junction between GaAsP (43.75% P) and AlAsP (75% P) grown on GaSb(001) / ML-HSE06+SOC (remark: this method failed a lab check) / electron barrier from the first layer into the second: 0.1 eV
In0.25Al0.125Ga0.625N/Mg0.1875Zn0.8125O on GaP(0001) / ML-HSE06+SOC (remark: this method failed a lab check) / electron barrier from the first layer into the second: 0.3 eV